MgCaSnSe4 (space group I-4), at 300 K by ML-r²SCAN+rVV10 -> frequency at 90% cumulative lattice thermal conductivity 104 cm⁻¹
triclinic Zn2HgSc2O6 (space group P1) by ML-r²SCAN -> modulus of elasticity 115 GPa
orthorhombic LiSi<sub>2</sub>N<sub>3</sub> (space group Cmc2<sub>1</sub>), C<sub>N</sub> defect by ML-r²SCAN with HSE06 band edges (remark: further charges may be stable) -> (0/-1) acceptor level below the conduction band 4.6 eV
tetragonal TmTiSi (space group P4/nmm) by ML-r²SCAN -> spectral reflectance R(λ) at 550 nm 49 %
rhombohedral YAgSc<sub>4</sub>S<sub>8</sub> (space group R3m) by ML-r²SCAN -> energy-harvesting figure of merit FOM_max 0.2 GPa
BiMg2O4 (space group Fd-3m) by ML-r²SCAN -> F<sub>vib</sub>(100 K) 60 meV/atom
monoclinic RbFeP<sub>2</sub>O<sub>6</sub>F<sub>2</sub> (space group P2<sub>1</sub>/c) by ML-HSE -> estimated E<sub>g</sub>^dir 4.0 eV
monoclinic Ta<sub>3</sub>AgSi (space group P2<sub>1</sub>/m) by ML-r²SCAN -> rms Fermi velocity ⟨v_F²⟩^(1/2) 3.3 ×10⁵ m/s
ZrCo2Ge2 (space group I4/mmm) by ML-r²SCAN -> VLT (10 nm film) 32 %
orthorhombic BaCu<sub>3</sub>Ag<sub>2</sub> (space group Cmmm) by ML-r²SCAN -> modulus of elasticity 65 GPa
LaGd3O4Br4 (space group Amm2) by ML-r²SCAN+rVV10 -> ρ<sub>calc</sub> 6.8 g/cm^3
orthorhombic La<sub>5</sub>Er<sub>3</sub> (space group Pmmm) by ML-r²SCAN -> 33 component of the elastic stiffness tensor in Voigt notation 52 GPa
monoclinic Ac<sub>3</sub>SnB<sub>3</sub>O<sub>11</sub> (space group Cc) by ML-r²SCAN+U -> 13 component of the elastic stiffness tensor in Voigt notation 83 GPa
monoclinic RbAg<sub>3</sub>Se<sub>2</sub> (001) surface (space group C2/m) by ML-r²SCAN+rVV10 -> isotropic part of the surface stress tensor (positive for tension) 0.0 N/m
LiLa10SiAg3O19 (space group P-1) by ML-r²SCAN -> 66 component of the elastic stiffness tensor in Voigt notation 40 GPa
tetragonal BaMgMoO<sub>5</sub> (space group I-4m2) by ML-HSE -> optical anisotropy Δn 0.02